Estimates, from a fitted model

Columns: ML-estimated bandgap [eV]; ML-estimated Young's modulus E [GPa]
Fe2P1.84V0.16O7 | 2.30 123
Nd2S0.05Se2.95 | 1.95 84
CdS0.1Te0.9 | 1.45 38.9
TmLiSe2 | 2.86 70
Rb2TeReO6 | 2.93 41.5
Zn0.145Li0.2Na0.8Se2 | 1.83 30.2
Ge2TeSe0.97S0.03 | 0.67 38.4
Cu2CaGeS4 (space group P3_1) | 2.49 69
Cs8Sb21As19Pb4Se68 | 1.14 29.4
Pb2RbI5 | 2.47 17.7
TbLiTe1.6S0.4 | 1.69 54
Ba2FeP2O8 | 3.34 79
RbEr1.9Ho0.1Ag3Te5 | 1.25 45.8
MoMn1.9Zn0.1P12 | 0.22 269
CdEuGeO4 (space group Ama2) | 2.79 96
B2Te3 | 1.58 37.6